Estimates for ideal, clean interfaces

Crystal, Functional, Remark, Work of separation W_sep [J m-2]
L12 VIr₃(100) deposited on cubic YPt₃(100), ML-estimated r2SCAN+rVV10, -, 5.62
P21/c Pd7Se2(001) on P3121 BeF2(10-10), ML-estimated r2SCAN+rVV10, this method failed a lab check: work of separation, 0.48
I-42d AgGaSe2(101) on I-42d CuInSe2(101), ML-estimated r2SCAN+rVV10, -, 0.71
rhombohedral NaInSe₂(112̄0) deposited on cubic ScF₃(110), ML-estimated r2SCAN+rVV10, -, 0.88
cubic LaCd(100) deposited on cubic DyH₂(110), ML-estimated r2SCAN+rVV10, -, 1.43
rhombohedral TlBiTe₂(101̄4) deposited on cubic CeO₂(111), ML-estimated r2SCAN+rVV10, -, 0.5
monoclinic ZnV₂O₆(101̄) deposited on rock-salt HoN(100), ML-estimated r2SCAN+rVV10, -, 1.24
Ag(001)/B-terminated aluminium diboride-type MgB₂(101̄4) interface, ML-estimated r2SCAN+rVV10, "this method has passed no lab check, and failed one on pairs that react", 1.79
cubic ScSe(100) deposited on sulvanite-type Cu₃VSe₄(100), ML-estimated r2SCAN+rVV10, this method failed a lab check: work of separation, 1.24
P63/mmc PdTe(10-10) on R-3m PtCoO2(01-12), ML-estimated r2SCAN+rVV10, -, 1.07
CrB-type NiB(010) deposited on orthorhombic Ag₃Sn(001), ML-estimated r2SCAN+rVV10, -, 2.12
CrB-type NiB(111) deposited on orthorhombic CsS(101), ML-estimated r2SCAN+rVV10, this method failed a lab check: work of separation, 0.44
fcc Rh(100) deposited on orthorhombic LaRh(001), ML-estimated r2SCAN+rVV10, -, 3.81
orthorhombic Ca₂SnO₄(101) deposited on cubic K₂Se(110), ML-estimated r2SCAN+rVV10, -, 0.68
hexagonal Hf(0001) deposited on hexagonal Pd₂Si(112̄1), ML-estimated r2SCAN+rVV10, -, 3.96
cubic Nb₃Pt(110) deposited on B2 ErMg(100), ML-estimated r2SCAN+rVV10, -, 3.71
L21 Co₂FeAl(100) deposited on tetragonal Ni₃P(110), ML-estimated r2SCAN+rVV10, -, 3.4
R3m MoS2(0001) on P3121 GaPO4(10-10), ML-estimated r2SCAN+rVV10, -, 0.18
cubic TiC(100) deposited on tetragonal Ba₂Nb₅O₉(001), ML-estimated r2SCAN+rVV10, -, 2.52
orthorhombic Bi₂TeO₅(100) deposited on tetragonal Sr₃Ti₂O₇(001), ML-estimated r2SCAN+rVV10, -, 0.96
tetragonal AgYTe₂(001) deposited on cubic CaTe(100), ML-estimated r2SCAN+rVV10, -, 0.33
R-3c Al2O3(01-12) on P63/mmc Na3Sb(10-10), ML-estimated r2SCAN+rVV10, -, 0.71
Au(111)/litharge-type PbO(001) interface, ML-estimated r2SCAN+rVV10, this method failed a lab check: a work of adhesion's change between two substrates, 0.74
hexagonal Ta₅N₆(0001) deposited on cubic Ge(111), ML-estimated r2SCAN+rVV10, this method failed a lab check: work of separation, 2.44
rhombohedral PdCoO₂(011̄2) deposited on MoSi2-type TaNi₂(001), ML-estimated r2SCAN+rVV10, -, 2.92
orthorhombic YSi(010) deposited on rhombohedral Ca₂PI(0001), ML-estimated r2SCAN+rVV10, this method failed a lab check: work of separation, 0.51
D022 NbGa₃(101) deposited on tetragonal CaO₂(001), ML-estimated r2SCAN+rVV10, this method failed a lab check: work of separation, 5.17
cubic FeRh(111) deposited on tetragonal ZrO₂(101), ML-estimated r2SCAN+rVV10, this method failed a lab check: work of separation, 1.78
cubic TiW(100) [bcc (100)] deposited on cubic HfRu(100), ML-estimated r2SCAN+rVV10, -, 6.81
P63/mmc Sm(0001) on P4/mmm MnPt(110), ML-estimated r2SCAN+rVV10, -, 3.08
cementite-type Cr₃C(001) deposited on hexagonal Sr(101̄1), ML-estimated r2SCAN+rVV10, -, 2.41
hexagonal Mn₅Ge₃(101̄0) deposited on orthorhombic W₂C(010), ML-estimated r2SCAN+rVV10, -, 3.73